# A fitted model's guesses for real and hypothetical materials (not calculations)

When the InₓAl₁₋ₓAs (x = 0.5625)/InₓGa₁₋ₓSb (x = 0.625) heterojunction, (001) orientation, at the in-plane lattice constant of InP₀.₉₃₇₅Sb₀.₀₆₂₅ is calculated with ML-HSE06 with spin–orbit coupling (remark: this method failed a lab check), the VBM of In₀.₅₆₂₅Al₀.₄₃₇₅As relative to In₀.₆₂₅Ga₀.₃₇₅Sb is -1.24 eV.
We ran ML-HSE06 with spin–orbit coupling on the InₓGa₁₋ₓAs (x = 0.8125)/InₓAl₁₋ₓAs (x = 0.75) heterojunction, (001) orientation, at the in-plane lattice constant of GaSb (remark: this method failed a lab check) and found that its VBM of In₀.₈₁₂₅Ga₀.₁₈₇₅As relative to In₀.₇₅Al₀.₂₅As is 0.11 eV.
When the InₓGa₁₋ₓP (x = 0.0625)/In₀.₃₇₅Al₀.₆₂₅As₀.₄₃₇₅P₀.₅₆₂₅ heterojunction, (001) orientation, at the in-plane lattice constant of GaAs is calculated with ML-HSE06 with spin–orbit coupling (remark: this method failed a lab check), the VBM of In₀.₀₆₂₅Ga₀.₉₃₇₅P relative to In₀.₃₇₅Al₀.₆₂₅As₀.₄₃₇₅P₀.₅₆₂₅ is 0.23 eV.
We ran ML-HSE06 with spin–orbit coupling on GaAs/Zn0.25Cd0.1875Mg0.5625S on In0.3125Al0.6875P(110) (remark: this method failed a lab check) and found that its VBM of GaAs relative to Zn₀.₂₅Cd₀.₁₈₇₅Mg₀.₅₆₂₅S is 2.16 eV.
We ran ML-HSE06 with spin–orbit coupling on In0.4375Ga0.5625As/InP on In0.3125Ga0.6875Sb(001) (remark: this method failed a lab check) and found that its VBM of In₀.₄₃₇₅Ga₀.₅₆₂₅As relative to InP is 0.40 eV.
We ran ML-HSE06 with spin–orbit coupling on the GaSb/In₀.₁₈₇₅Ga₀.₈₁₂₅P₀.₁₂₅Sb₀.₈₇₅ heterojunction, (001) orientation, at the in-plane lattice constant of InP (remark: this method failed a lab check) and found that its VBM of GaSb relative to In₀.₁₈₇₅Ga₀.₈₁₂₅P₀.₁₂₅Sb₀.₈₇₅ is 0.07 eV.
We ran ML-HSE06 with spin–orbit coupling on the AlSb/AlₓGa₁₋ₓSb (x = 0.125) heterojunction, (110) orientation, at the in-plane lattice constant of AlP (remark: this method failed a lab check) and found that its VBM of AlSb relative to Al₀.₁₂₅Ga₀.₈₇₅Sb is -0.40 eV.
We ran ML-HSE06 with spin–orbit coupling on Al0.0625Ga0.9375As/AlAs0.3125P0.6875 on AlAs0.5P0.5(001) (remark: this method failed a lab check) and found that its VBM of Al₀.₀₆₂₅Ga₀.₉₃₇₅As relative to AlAs₀.₃₁₂₅P₀.₆₈₇₅ is 0.94 eV.